Values estimated by a neural network for possibly hypothetical materials (not first-principles results):

Crystal, Space group, Case, Method, Result
LaO, Fm-3m, (111) surface, "ML-BEEF-vdW, on RPBE's structures", adsorption energy ΔE_Cl calculated with the BEEF-vdW functional -3.0 eV
ScTaCo2Bi2, "I-42d, #122", (211)-oriented surface, ML-RPBE, CO adsorption energy (RPBE) -2.3 eV
CoTi2, P-3m1, (0001) surface, an ML model of the study of adsorption in HSE06+D4 (starting from r2SCAN's structures), ΔE_H* (HSE06+D4) -1.2 eV
ScIn7Al24P32, "P-43m, #215", (221)-oriented surface, an ML model of the study of adsorption in HSE06+D4 (starting from r2SCAN's structures), ΔE_ads(CO) at the HSE06-D4 level -0.9 eV